Cd2Zn2PS2F in Pc by ML-r2SCAN+rVV10 => shear modulus 21.3 GPa